These notes report only estimates from a machine-learned model of what the named methods would give, not calculations or measurements. Some random noise has been added.

In this work, the association energy for neutral defects (isolated defects minus complex) for Nb_i-Al_B in BN (F-43m) at the estimated DFT-HSE06 level is 0.38 eV.
In the case of a vacancy of O next to Ge on Ce's site in ceria (CeO2) (Fm-3m), the binding energy (positive if they attract) (between neutral defects) from estimated DFT-HSE06 is 0.9 eV.
In estimated DFT-HSE06, the binding energy (positive if they attract) (between neutral defects) associated with a vanadium-for-Sc substitution complexed with an interstitial Co atom in C-type Sc₂O₃ is about 1.9 eV.
Modelling a Se-for-N substitution paired with the vanadium interstitial in h-BN (P6_3/mmc) with estimated DFT-HSE06, one finds that the E_bind for neutral defects (> 0 is attractive) is 0.5 eV.
Estimated DFT-HSE06 | a defect pair of Ni substituting for Si and a vanadium interstitial in hafnon (HfSiO4) | binding energy (positive if they attract) (between neutral defects) | 8.1 eV
We report the estimated DFT-HSE06 binding energy (positive if they attract) (between neutral defects) for Sb on O's site next to interstitial Hf in HfSiO4 (I41/amd) as 5.26 eV.
Based on estimated DFT-HSE06, the binding energy (positive if they attract) (between neutral defects) for the Li_Hf-N_i complex in monoclinic HfO2 is estimated at 3.2 eV.
As for the V_In–Hf_i center in ZB InP, the pairing energy (positive = bound) for neutral pair from neutral constituents with estimated DFT-HSE06 comes out at 4.2 eV.
The entry for a Si_P-Bi_P pair in zinc-blende gallium phosphide records the estimated DFT-HSE06 binding energy (positive if they attract) (between neutral defects) as 0.1 eV.
Applied to As on Sn's site next to S on O's site in rutile SnO2 (P42/mnm), estimated DFT-HSE06 gives the pairing energy (neutral pair from neutral constituents, energy cost of separating the pair) as 0.6 eV.
The estimated DFT-HSE06 value of the binding energy (positive if they attract) (between neutral defects) for the V_La-Cu_La complex in rhombohedral LaAlO3 (No. 167) is -0.06 eV.
In estimated DFT-HSE06, the binding energy (positive if they attract) (between neutral defects) associated with a Sc monovacancy neighboring Co in an interstitial position (V(Sc)–Co(i)) in cubic scandium sesquioxide is 8.91 eV.
For the binding energy (neutral defects, energy cost of separating the pair) for O_i-Li_i in rock-salt MgO, the estimated DFT-HSE06 value is 4.10 eV.
The estimated DFT-HSE06 binding energy Eb for neutral defects (> 0 is attractive) for C_O–O_i in rutile TiO2 (P4_2/mnm, No. 136) is 3.65 eV.
In the estimated DFT-HSE06 description of a vacancy of N next to W on Al's site in wurtzite AlN (P63mc), the complex binding energy (neutral defects, energy cost of separating the pair) is about 0.71 eV.
In estimated DFT-HSE06, the association energy for neutral defects (energy released on pairing) associated with the N-Zr pair (N$_\text{P}$–Zr$_\text{Ga}$) in GaP is 1.40 eV.
Estimated DFT-HSE06 | Br on O's site next to interstitial Cu in alpha-SnO (P4/nmm) | binding energy Eb for neutral defects (> 0 is attractive) | -0.1 eV
Entry for a Cr-on-Zn substitution adjacent to Mo in an interstitial position in zinc-blende ZnSe (F-43m, #216): estimated DFT-HSE06 E_bind (neutral defects, > 0 is attractive) = 2.5 eV.
